Estimated by a model fitted to DFT

With ML-r²SCAN+rVV10, we obtain for Au(001) on NaF(110) (rock salt structure) (remark: this method failed a lab check: a work of adhesion's change between two substrates) an ideal work of separation of 0.5 J m-2.

With ML-r²SCAN+rVV10, we obtain for hexagonal indium nitride (11-20) covered by trigonal CaMg2As2(10-11) an ideal work of separation of 1.45 J m-2.

With ML-r²SCAN+rVV10, we obtain for cubic boron arsenide (110) covered by silica(100) (P4_12_12) an ideal work of separation of 2.34 J m-2.

With ML-r²SCAN+rVV10, we obtain for orthorhombic bismuth sulfide (100) covered by half-Heusler ThNiSn(110) an ideal work of separation of 1.65 J m-2.

With ML-r²SCAN+rVV10, we obtain for tetragonal Pt3Ge(112) covered by hexagonal yttrium diboride (11-20) an ideal work of separation of 4.59 J m-2.

With ML-r²SCAN+rVV10, we obtain for tetragonal CoPt(001) covered by L10 platinum manganese (001) an ideal work of separation of 4.61 J m-2.

Calculations on Pnma Bi2S3(100) on R-3m Ba3As2O8(01-12) with ML-r²SCAN+rVV10 yield an ideal work of separation of 0.54 J m-2.

With ML-r²SCAN+rVV10, we obtain for C2/c Pd5B2(100) on P21/m ZrSe3(001) (remark: this method failed a lab check: work of separation) an ideal work of separation of 1.26 J m-2.

Calculations on pyrite-type palladium diarsenide (110) covered by Pu2C3-type yttrium sesquicarbide (110) with ML-r²SCAN+rVV10 yield an ideal work of separation of 2.43 J m-2.

With ML-r²SCAN+rVV10, we obtain for C2/c BiVO4(110) on Pbcn AlTaO4(010) an ideal work of separation of 1.11 J m-2.

With ML-r²SCAN+rVV10, we obtain for P-421m BaTe3(101) on R-3m Ba2PCl(0001) an ideal work of separation of 0.47 J m-2.

With ML-r²SCAN+rVV10, we obtain for cubic lead selenide (111) covered by hexagonal tungsten mononitride (0001) (remark: this method failed a lab check: work of separation) an ideal work of separation of 1.28 J m-2.

With ML-r²SCAN+rVV10, we obtain for rhombohedral La4Ti3O12(01-12) covered by C15 HfMo2(111) (remark: this method failed a lab check: work of separation) an ideal work of separation of 2.61 J m-2.

With ML-r²SCAN+rVV10, we obtain for a film of aluminum(111) on lithium oxide (110) (remark: this method failed a lab check: a work of adhesion's change between two substrates) an ideal work of separation of 1.38 J m-2.

With ML-r²SCAN+rVV10, we obtain for trigonal Zr5Te6(10-10) covered by cubic calcium(111) an ideal work of separation of 1.47 J m-2.

Calculations on monoclinic Ni3Sn4(100) covered by C15 HfMo2(100) with ML-r²SCAN+rVV10 yield an ideal work of separation of 4.11 J m-2.